Machine-learning estimates, not calculations

## hafnium oxide (space group No. 14), N<sub>i</sub> migration, monoclinic, -3 charge state
estimated HSE06 hybrid DFT results
migration barrier: 2.31 eV